Properties predicted by machine learning.

When the (010) surface of SnOF2 (Pca21) (from the bulk band edges) is calculated with ML-r²SCAN+rVV10, the valence band maximum below the vacuum level is 9.79 eV.
We ran an ML model of a dielectric-dependent hybrid with spin–orbit coupling on β-AlGaO3/β-AlIn0.25Ga0.75O3 on β-Al0.75Ga1.25O3(001) (remark: this method failed a lab check) and found that its electron barrier from β-AlGaO₃ into β-AlIn₀.₂₅Ga₀.₇₅O₃ is -0.44 eV.
We ran ML-r²SCAN+rVV10 with HSE06 band edges on GeO₂(101) (P4₂/mnm) grown on Lu₂O₃(110) (Ia3̄) and found that its hole barrier from GeO₂ into Lu₂O₃ is -0.52 eV.
We ran ML-r²SCAN+rVV10 on Re(0001) on an α-cristobalite-type SiO₂(001) substrate (remark: this method failed a lab check) and found that its separation work is 2.30 J m-2.
When AlMoV₁₄ (No. 123) is calculated with ML-r²SCAN, the plasma energy is 4.33 eV.
When YbSb₁₅O₂₄ (No. 6) is calculated with ML-HSE, the estimated band gap E_g is 2.83 eV.
We ran ML-HSE on C₁₅H₁₁ClN₂O₃ (No. 2) and found that its estimated band gap E_g is 3.15 eV.
We ran ML-r²SCAN on GaY₃O₆ (No. 36) and found that its m_h is 2.25 m_0.
When PtNi₅W₂ (No. 38) is calculated with ML-r²SCAN, the B_0 is 277 GPa.
When the (112) surface of NbN2 (P4/mmm) is calculated with ML-r²SCAN, the surface energy is 0.60 J m-2.
When Co vacancy (V_Co) diffusion in AlFeCo₂ (No. 225) (path: the easiest) is calculated with ML-r²SCAN on a learned potential's paths, the migration barrier is 1.82 eV.
We ran ML-HSE06 with spin–orbit coupling on the InGaAs (In fraction 0.125)/Al₀.₁₂₅Ga₀.₈₇₅As₀.₁₈₇₅Sb₀.₈₁₂₅ heterojunction, pseudomorphic on GaAs(001) (remark: this method failed a lab check) and found that its electron barrier from In₀.₁₂₅Ga₀.₈₇₅As into Al₀.₁₂₅Ga₀.₈₇₅As₀.₁₈₇₅Sb₀.₈₁₂₅ is 0.36 eV.
When monolayer antimonene on NiSi2(111) is calculated with ML-r²SCAN+rVV10, the W_ad (unrelaxed) is 0.79 J m-2.
We ran an ML model of a dielectric-dependent hybrid with spin–orbit coupling on PbTiO3/BiInO3 on KTaO3(001) (remark: this method failed a lab check) and found that its hole barrier from PbTiO₃ into BiInO₃ is 0.25 eV.
We ran ML-r²SCAN with hybrid band edges on a-Zr₀.₈Er₀.₂O₁.₉ deposited on 4H-SiC (remark: a learned potential made the glass; this method failed a lab check; 4f levels left out) and found that its electron injection barrier is 0.30 eV.
When Fe₇₂Zr₁₄Nb₁₄ amorphous alloy is calculated with ML-r²SCAN (remark: a learned potential made the glass), the volumetric mass density is 7.68 g/cm³.
We ran ML-r²SCAN on the (Co_Si + Si_Co) defect complex in Y₃CoSi₆Ru₂ (No. 1) (charge: 0) and found that its energy required to interchange two atoms on nearby lattice sites is 1.45 eV.
When a (1 1 2)-oriented SrGe₁₂Sb surface (No. 57) is calculated with ML-r²SCAN, the surface energy is 0.79 J m-2.
When K₂S(110) (Fm3̄m) grown on Cu₂CdSnTe₄(101) (I4̄2m) is calculated with ML-r²SCAN+rVV10 with HSE06 band edges, the hole barrier from K₂S into Cu₂CdSnTe₄ is -1.48 eV.
When C₆H₆BrN₅ (No. 4) is calculated with ML-r²SCAN, the m_h is 8.2 m_0.
We ran ML-r²SCAN on W₅₄Y₃₇C₉ amorphous alloy (remark: a learned potential made the glass) and found that its formation energy is 0.32 eV atom⁻¹.
We ran ML-r²SCAN+rVV10 on GaLa₃O₆ (No. 36) and found that its static ε_r is 16.5.
We ran ML-r²SCAN on H and Lu on each other's sites in Lu(OH)Se (P21/m) (charge: 0) and found that its energy required to interchange two atoms on nearby lattice sites is 4.02 eV.
We ran ML-HSE06+D3 on a neutral V_Te center in AlLuTe₃ (No. 36) (at the Te-rich extreme) and found that its formation energy E_f is 3.00 eV.
When Ca₄Ru₆O₁₄ (No. 42) is calculated with ML-HSE, the estimated band gap E_g is 0.05 eV.
When Al₈Be₇BaH₈O₂₄ (No. 160) is calculated with ML-r²SCAN+rVV10, the CBM effective mass is 0.52 m_0.
We ran ML-r²SCAN+rVV10 on a-SiO₂-B₂O₃-ZrO₂ (molar ratio 84.7:5.8:9.5) (remark: a learned potential made the glass) and found that its formation energy is -2.98 eV atom⁻¹.
When the RuAl(110)/ML SnS₂ junction is calculated with ML-r²SCAN+rVV10 with HSE06 band edges (remark: this method failed a lab check), the φ_Bn is 0.77 eV.
When CrTi on top of a-HfO₂ is calculated with ML-r²SCAN (remark: a learned potential made the glass), the W_sep (unrelaxed) is 3.79 J m-2.
We ran ML-DD-RSH-CAM on a Cuᵢ center in Sr₂V₂O₇ (distrontium divanadate) (No. 14) (remark: further charges may be stable) and found that its (+1/0) thermodynamic transition level above the valence band edge is 4.91 eV.
We ran ML-r²SCAN on a (0 1 2)-oriented ReHfN₂ surface (No. 62) and found that its work function Φ is 3.86 eV.
We ran ML-r²SCAN on a (3 1 1)-oriented BiAuPdRh surface (No. 216) and found that its work function Φ is 4.46 eV.